Estimates, from a fitted model

# ML-estimated hardness [gigapascals]
Zr2Fe2Co6Ge5C, 8.2
Cr<sub>3.2</sub>Ge<sub>0.8</sub>, 9.7
LiDySi, 4.58
SrLuRbS<sub>3</sub>, 2.10
NdPRh<sub>3</sub>, 4.79
RuCS<sub>3</sub>, 3.71
Hg<sub>3</sub>O<sub>2</sub>Br<sub>2</sub>, 0.82
Sm<sub>0.25</sub>Eu<sub>0.75</sub>Ru<sub>4</sub>As<sub>12</sub>, 7.3
GdNb6 (space group Pm-3m), 2.16
Re<sub>2</sub>Mg, 8.1
NbHfTiTaCrC<sub>5</sub>, 28.8
EuLaCsSe<sub>3</sub>, 1.50
Si<sub>2</sub>Y<sub>3</sub>, 5.8
ZrTm<sub>2</sub>O<sub>5</sub>, 9.2
ErI2, 1.02
Ta<sub>0.92</sub>Re<sub>0.08</sub>, 3.51
Sr2C7, 4.73
FeCoSnRh, 4.33
Lu<sub>6</sub>C<sub>5</sub>, 8.6
B<sub>3</sub>Mg, 17.8
CeFeSi<sub>2</sub>, 7.9
Zr<sub>0.41</sub>W<sub>0.59</sub>C, 18.9
Na<sub>9</sub>SmTe<sub>6</sub>, 0.99
Mo0.92Pd0.08, 5.2